Cu₂ZnSnSe₄(100)/CdP₂(100) / ML-r2SCAN+rVV10 (remark: this method failed a lab check) / work of separation 0.61 J/m²
SnGe7Te8 in R3m, Cr on Ge's site, in the growth that favours it most / ML-r2SCAN+rVV10 with HSE06 band edges (remark: further charges may be stable) / formation energy with Fermi level in mid gap 0.53 eV